compound  symmetry  theory  interband contribution to ε2 at 3 eV
orthorhombic ordered ZrGa0.5Al1.5  Pmm2  ML-r2SCAN  18
triclinic Ca2TePd2S  P-1  ML-r2SCAN  9
cubic Hf3W3N  Fd-3m  ML-r2SCAN  18
tetragonal Sr2Pt3Sn4Ga  P-4m2  ML-r2SCAN  9
tetragonal CaIn3Sn25Ir12  I-42m  ML-r2SCAN  20
rhombohedral La8Sb3PTe4  R-3m  ML-r2SCAN+rVV10  7.5
monoclinic LaCuGa  Pc  ML-r2SCAN  12
orthorhombic Sr2Pt9Al  Cmmm  ML-r2SCAN  12
tetragonal FeAg16Se  I4/mmm  ML-r2SCAN  5.6
Y2Rh5InAl2  P4/mbm  ML-r2SCAN  10
Ni2GeAl  I-4m2  ML-r2SCAN  12
orthorhombic Au5Sc4  Immm  ML-r2SCAN  9
Pd2ZrGa  P4/mmm  ML-r2SCAN  11
tetragonal Mn6Nb5Co6Mo  P-4m2  ML-r2SCAN  25
tetragonal Ru3TeZn4  P4/mmm  ML-r2SCAN  12
tetragonal La2AgPd3Sn4  P-4m2  ML-r2SCAN  9
Ni4RhSi4  I4/mmm  ML-r2SCAN  13
monoclinic HfAl10Fe2Ge4Rh14  Cm  ML-r2SCAN  14
orthorhombic Ba2NiAu3  Pmm2  ML-r2SCAN  8
orthorhombic Mo3Al2  Fdd2  ML-r2SCAN  21
trigonal Y6Ga3Fe24Co2  P-3m1  ML-r2SCAN  14
trigonal Mg2RhGa6  P-3m1  ML-r2SCAN  19
tetragonal DyCoGe3  I4mm  ML-r2SCAN  18
rhombohedral Ca2IrGe  R3m  ML-r2SCAN+rVV10  5.6
Ta2Au  I4/mmm  ML-r2SCAN  18
orthorhombic Sc8Al2P2C3Se  C222  ML-r2SCAN  10
orthorhombic Y2La5Bi3  Ibam  ML-r2SCAN  11
Y2Ge3SbN3  P-1  ML-r2SCAN  10
tetragonal Ca5Al2As  I4/mcm  ML-r2SCAN  7.0
Sc2CN  P4/mmm  ML-r2SCAN  5.3
rhombohedral BaNiZnSb  R3m  ML-r2SCAN  7.8
trigonal Pd2CaSe3  P-3m1  ML-r2SCAN  9